Estimated by a model fitted to DFT

- bixbyite indium oxide (space group Ia-3), sodium at the indium position next to a vanadium interstitial: ML-predicted HSE06 binding energy (positive if they attract) (Na_In(-1) + vanadium_i(+3) → Na_In–vanadium_i(+2)) 2.61 eV
- rutile GeO2 (space group P42/mnm), vacancy of Ge next to interstitial Fe: surrogate HSE06 binding energy (positive if they attract) (Fermi level at the conduction band's bottom) 3.5 eV
- monoclinic HfO2 (space group P21/c), Sr on Hf's site next to interstitial vanadium (V, which isn't a vacancy): estimated HSE06 (remark: shallow levels aren't counted) transition level above valence band (0/-1) 3.75 eV
- β-gallium oxide (space group C2/m), titanium at the gallium position next to a fluorine interstitial: surrogate HSE06 binding energy (positive if they attract) (Fermi level at the host's own trapped hole's level) -0.09 eV
- ordered Hf0.5Zr0.5O2 (space group Pc), tantalum at the hafnium position next to tantalum at the hafnium position, ordered alloy: estimated HSE06 (remark: shallow levels aren't counted) transition level above valence band (+1/0) 4.57 eV
- WSe2 (tungsten diselenide) (space group P63/mmc), In_{i} diffusion, bulk 2H, singly positive: surrogate HSE06 migration barrier 1.44 eV
- rutile TiO2 (space group P42/mnm), Mg on Ti's site next to interstitial F: ML-HSE06 binding energy (positive if they attract) (between neutral defects) 0.48 eV
- SiC (silicon carbide) (space group F-43m), migration of the Cr_{Si}–Va_{Si} pair, 3C, triply positive: ML-r²SCAN migration barrier 5.82 eV
- MgO (magnesium oxide) (space group Fm-3m), Bi_{i} diffusion, rock-salt, singly negative: ML-estimated r²SCAN migration barrier 0.98 eV
- wurtzite gallium nitride, sodium at the gallium position next to a vacant nitrogen site: estimated HSE06 (remark: shallow levels aren't counted) transition level above valence band (+1/-1) 1.31 eV
- CaF2 (space group Fm-3m), C on Ca's site next to Zr on Ca's site: ML-estimated HSE06 (remark: shallow levels aren't counted) transition level above valence band (-2/-3) 8.12 eV
- BAs (boron arsenide) (space group F-43m), interstitial vanadium diffusion, zinc-blende, doubly positive: ML-r²SCAN migration barrier 2.78 eV
- diamond cubic silicon (space group Fd-3m), chlorine interstitial next to a nickel interstitial: ML-HSE06 binding energy (positive if they attract) (between neutral defects) 0.32 eV
- zinc blende gallium arsenide (space group F-43m), beryllium at the gallium position next to a hydrogen interstitial: surrogate HSE06 (remark: shallow levels aren't counted) transition level below conduction band (0/-2) 0.01 eV
- 2H-molybdenum disulfide, germanium at the molybdenum position next to silicon at the molybdenum position: surrogate HSE06 binding energy (positive if they attract) (Ge_Mo(-1) + Si_Mo(-1) → Ge_Mo–Si_Mo(-2)) 0.13 eV
- alpha-quartz SiO2 (space group P3221), Ca on Si's site next to interstitial F: ML-predicted HSE06 (remark: shallow levels aren't counted) transition level above valence band (-1/-2) 3.5 eV
- wurtzite zinc oxide (space group P63mc), nickel at the zinc position next to a vacant zinc site: ML-estimated HSE06 binding energy (positive if they attract) (Ni_Zn(+1) + v_Zn(+1) → Ni_Zn–v_Zn(+2)) 0.65 eV
- cubic boron nitride, scandium at the boron position next to tantalum at the boron position: estimated HSE06 (remark: shallow levels aren't counted) transition level below conduction band (+1/0) 1.75 eV
- ZrO2 (zirconia) (space group P21/c), Se_{i} diffusion, monoclinic, doubly negative: ML-estimated r²SCAN migration barrier 2.01 eV
- wurtzite aluminum nitride, sodium at the aluminum position next to titanium at the aluminum position: ML-HSE06 binding energy (positive if they attract) (Na_Al(-2) + Ti_Al(+1) → Na_Al–Ti_Al(-1)) 1.38 eV
- θ-alumina (space group C2/m), copper interstitial next to a nickel interstitial: estimated HSE06 binding energy (positive if they attract) (Cu_i(+2) + Ni_i(+2) → Cu_i–Ni_i(+4)) -1.48 eV
- cubic scandium oxide (space group Ia-3), magnesium at the scandium position next to a lithium interstitial: estimated HSE06 binding energy (positive if they attract) (Mg_Sc(-1) + Li_i(+1) → Mg_Sc–Li_i(0)) 0.59 eV
- CdTe (cadmium telluride) (space group F-43m), Cu_{i} diffusion, zinc-blende, doubly positive: estimated r²SCAN migration barrier 0.45 eV
- C (space group Fd-3m), interstitial Li next to interstitial vanadium (V, which isn't a vacancy): ML-HSE06 (remark: shallow levels aren't counted) transition level above valence band (+1/0) 3.04 eV